These calculated values have been blurred a little, so none is exact

When a complex of a vacancy on the O sublattice and a Sn dopant on a Si site (VO–SnSi) in α-quartz SiO₂ [P3₂21, #154] is calculated with approximate DFT-HSE06, the pairing energy (> 0 is attractive) for (Sn_Si–V_O)[-] from Sn_Si[-] + V_O[0] is 2.46 eV.